Predictions of a model fitted to DFT:

We ran ML-DFT-r2SCAN on MgPdPt2B (P4/mmm) and found that its modulus of rigidity is 38 GPa.